Properties predicted by machine learning for known or invented materials (not simulated directly)

AcCr3B2 [P6/mmm] was studied in ML-DFT-r2SCAN, where its reflectivity for light of wavelength 650 nm equals 52 %. Ni₄S₂Sc [P4₂/mnm] was studied in ML-DFT-r2SCAN, where its K equals 165 GPa. Fddd Sc₂Se₃(001) with a F-43m CdTe(110) overlayer was studied in ML-r²SCAN+rVV10, where its interface dipole equals 0.0 eV. TaNi3Pd2 [P4/mmm] was studied in ML-DFT-r2SCAN, where its electronic DOS at the Fermi energy equals 0.58 per eV per atom.